Estimates, from a fitted model

We study Na$_{2}$KBi$_{0.2}$Sb$_{0.8}$, whose ML-estimated band gap is 0.9 electronvolts.
The ML-estimated c-axis lattice constant of As4GeK2Mn3 [I4/mmm] has a value of 12.64 Å.
For the model, In$_{0.9}$Ga$_{0.1}$As$_{0.77}$P$_{0.23}$ gets an ML-estimated energy gap of 0.76 electronvolts.
Using Bi$_{0.3}$In$_{0.7}$AlS$_{3}$? Its ML-estimated band gap is 3.30 eV.